formula & symmetry & case & method & remark & result \\
\hline
apatite-type Ba$_{5}$(AsO$_{4}$)$_{3}$F & - & (10-10)-oriented surface, from the bulk band edges & ML-r2SCAN meta-GGA & - & ionization potential 5.93 eV \\
I impurity in Ru at T = 500 K & - & - & ML-r2SCAN meta-GGA & - & Gibbs free energy of grain boundary segregation -1.46 eV \\
InF3 & R-3 & - & ML-r²SCAN+rVV10 & - & shear modulus 20.4 GPa \\
Ag$_{2}$Ga$_{2}$SeS$_{3}$ & No. 5 & - & ML-r²SCAN+rVV10, averaged at 300 K & - & avg. m$_{h}$* 0.87 m₀ \\
Nb$_{2}$O$_{5}$ (001) [C2/c] with a CaZrO$_{3}$ (001) [Pnma] overlayer, lattice match 2 & - & - & ML-r²SCAN+rVV10 with HSE06 band edges & - & VBO (CaZrO$_{3}$ − Nb$_{2}$O$_{5}$) -0.10 eV \\
Cs8GaAs14O4 & C2 & - & ML-r²SCAN+rVV10 & - & predicted electronic band gap 1.03 eV \\
interface between Ag (111) and YF$_{3}$ (010) (β-YF3 structure) & - & - & ML-r²SCAN+rVV10 with HSE06 band edges & - & n-SBH 3.78 eV \\
KGdSe$_{4}$ & No. 125 & - & ML-HSE06 hybrid DFT & - & predicted electronic band gap 1.32 eV \\
In0.4375Ga0.5625As/Hg0.125Cd0.75Mg0.125S on InAs0.6875P0.3125(001) & - & - & ML-HSE06 with spin–orbit coupling & this method failed a lab check & VBO (In$_{0.4375}$Ga$_{0.5625}$As − Hg$_{0.125}$Cd$_{0.75}$Mg$_{0.125}$S) 1.26 eV \\
V4AuAlC2 & R-3 & - & ML-r2SCAN meta-GGA & - & free-carrier plasma frequency 2.65 eV \\
RbNaMgP2O7 & Cmc21 & - & ML-r2SCAN meta-GGA & - & hole effective mass 8.2 m₀ \\
Pnma LaGaO3(001) on R3m MoS2(0001) & - & - & ML-r²SCAN+rVV10 & this method failed a lab check & work per unit area to separate the interface into two free surfaces 0.41 J/m2 \\
Pt5Cd2AlSi7 & Imm2 & - & ML-r2SCAN meta-GGA & - & resistivity ρ at 300 K 32.9 μΩ-cm \\
Sr$_{2}$Ca$_{3}$ZrAs$_{2}$O$_{4}$ & No. 5 & - & ML-r2SCAN meta-GGA & without LO-TO splitting & highest-frequency Γ mode without LO–TO splitting 573 cm-1 \\
YScRe$_{2}$Os$_{2}$ & No. 162 & (10-11)-oriented surface & ML-r2SCAN meta-GGA & - & surface energy σ 2.40 J/m2 \\
V$_{3}$Zn$_{4}$FeCo$_{2}$C$_{4}$ & No. 156 & - & ML-r2SCAN meta-GGA & - & K$_{0}$ 171 GPa \\
CuNi4S8 & F-43m & (100) surface & ML-r2SCAN meta-GGA & - & electron work function 5.62 eV \\
Bi$_{3}$GaTe$_{6}$ & No. 36 & - & ML-r²SCAN+rVV10 & - & effective mass of electrons 0.252 m₀ \\
glassy Si$_{83}$Ge$_{17}$ & - & - & ML-r²SCAN with HSE06's shift & a learned potential made the glass; this method failed a lab check & predicted optical band gap E$_{g}$ from the Tauc plot 1.29 eV \\
Y3Mg2AlSi2O12 & I41/acd & - & ML-r2SCAN meta-GGA & - & heat of formation -3.45 eV/atom \\
Ca$_{2}$La$_{10}$Mg$_{3}$Mn$_{5}$Se$_{15}$S$_{10}$ & No. 36 & - & ML-r2SCAN meta-GGA & - & heat of formation -1.99 eV/atom \\
amorphous S63La37 oxide & - & - & ML-r2SCAN meta-GGA & a learned potential made the glass & per-atom formation energy -2.70 eV/atom \\
Bi$_{2}$S$_{3}$ & No. 14 & nitrogen at the sulfur position & ML-r²SCAN+rVV10 with HSE06 band edges & further charges may be stable & (+/0) thermodynamic transition level above the valence band edge 0.55 eV \\
CdS (11-20) [P6$_{3}$mc] on a Cs$_{2}$ZrCl$_{6}$ (100) [Fm-3m] substrate & - & - & ML-r²SCAN+rVV10 & this method failed a lab check & work per unit area to separate the interface into two free surfaces 0.21 J/m2 \\
BaF$_{2}$ (111) [Fm-3m] on a PtS (110) [P4$_{2}$/mmc] substrate & - & - & ML-r²SCAN+rVV10 & this method failed a lab check & work per unit area to separate the interface into two free surfaces 0.72 J/m2 \\
Fe$_{5}$S$_{4}$ & No. 87 & - & ML-DFT (PBEsol) & - & shear modulus 56 GPa \\
BiMnSi$_{2}$S$_{6}$ & No. 140 & - & ML-r2SCAN meta-GGA & - & shear modulus 17.0 GPa \\
interface between crystalline Mo$_{3}$Ta and a-Al$_{2}$O$_{3}$, interfacial oxygen 7 nm⁻² & - & - & ML-r2SCAN meta-GGA & a learned potential made the glass & work of separation W$_{sep}$ without relaxation 1.78 J/m2 \\
KAlO$_{2}$(SO$_{4}$)·H$_{2}$O & No. 14 & - & ML-r2SCAN meta-GGA & - & isotope-pure κ$_{ph}$ at room temperature, averaged over directions (BTE, r2SCAN) 1.95 W/mK \\
Sr2ScVO6 & Pmm2 & - & ML-r2SCAN meta-GGA & - & K$_{0}$ 157 GPa \\
ZnO/In0.1875Ga0.8125N on In0.375Ga0.625N(0001) & - & - & ML-HSE06 with spin–orbit coupling & this method failed a lab check & VBO (ZnO − In$_{0.1875}$Ga$_{0.8125}$N) -0.09 eV \\
interface between Li (110) and Al$_{2}$SiO$_{5}$ (001) (andalusite structure) & - & - & ML-r²SCAN+rVV10 with HSE06 band edges & - & n-SBH 1.92 eV \\